## HgAlTeBr in P3m1
ML-r2SCAN and r2SCAN+rVV10 results
electronic permittivity: 5.7

## Li2Ca2O3 in Cm
ML-r2SCAN+U results
predicted band gap: 4.6 eV

## AlAs–Ga0.1875Al0.8125As heterointerface, (110) orientation, at the in-plane lattice constant of AlAs0.5Sb0.5
ML-HSE06 + spin-orbit coupling results
remark: this method failed a lab check
hole barrier from the first layer into the second: -0.1 eV

## BaLa2Ti3O10 in Cmcm
ML-DFT (r2SCAN) results
static permittivity: 81

## Os(10-10)/monolayer Bi2Se3 junction
ML-r2SCAN+rVV10 results
unrelaxed work of separation: 4.2 J/m²

## NdMg2(111)/Ca5P3O12F(0001) stack
ML-r2SCAN+rVV10 with HSE06 band edges results
remark: this method failed a lab check; 4f levels left out
electron barrier: 2.2 eV

## Lu6MoO12 in R-3, H interstitial
ML-hybrid DFT (HSE06) results
remark: further charges may be stable
transition level above valence band (+1/0): 2.6 eV

## NiSb2F8 in C2/c
ML-r2SCAN+U and HSE06 results
static permittivity: 7

## Al0.8125Ga0.1875As/ZnSe on In0.625Al0.375As(001)
ML-HSE06 + spin-orbit coupling results
remark: this method failed a lab check
electron barrier from the first layer into the second: -0.2 eV

## ZnMnAl4Se8 in P-4
ML-r2SCAN+rVV10 results
hole mass: 4 m_e

## KInBr4 in P212121
ML-r2SCAN+rVV10 results
shear modulus: 6 GPa

## amorphous Al0.5Sn0.5O1.5N0.17 on monolayer MoSe2
ML-r2SCAN with hybrid band edges results
remark: a learned potential made the glass; this method failed a lab check
electron barrier: -0.5 eV

## MgGeO3(110) grown on hexagonal MoS2(0001)
ML-r2SCAN+rVV10 with HSE06 band edges results
valence offset (film less substrate): -2.4 eV

## Mg3Sc2Hg2Te8 in P21
ML-hybrid DFT (HSE06) results
electronic permittivity: 7.3

## Li2TiV7Ir2 in I4/mmm
ML-DFT (r2SCAN) results
energy of formation: -0.2 eV per atom

## Ga2GeSi2O8 in C2/c
ML-DFT (r2SCAN) results
bulk modulus: 66 GPa

## amorphous Sn14Ge12Se74
ML-DFT (r2SCAN) results
remark: a learned potential made the glass
static dielectric constant: 11

## non-crystalline Al–Ge–O–N (20 at.% Al, 18.5 at.% Ge, 50.4 at.% O and 11.1 at.% N)
an ML model of a learned potential results
density: 3.5 g/cm³

## non-crystalline Hf22.5Al9.7Nb2.4O65.5
ML-r2SCAN+rVV10 results
remark: a learned potential made the glass
density: 7.8 g/cm³

## Fe(110)/monolayer ZrNCl junction
ML-r2SCAN+rVV10 results
unrelaxed work of separation: 0.4 J/m²

## ZnO(10-10) grown on Er(0001)
ML-r2SCAN+rVV10 results
remark: this method failed a lab check
work of separation: 3.4 J/m²

## LuVO4(110) grown on Ca3V2O8(201)
ML-r2SCAN+rVV10 results
remark: this method failed a lab check
work of separation: 1.5 J/m²

## CaTiO3(100) grown on V2O5(001)
ML-r2SCAN+rVV10 with HSE06 band edges results
valence offset (film less substrate): 1.7 eV

## amorphous Hf52Ti25La23 oxide
ML-r2SCAN+rVV10 results
remark: a learned potential made the glass
Young's modulus: 120 GPa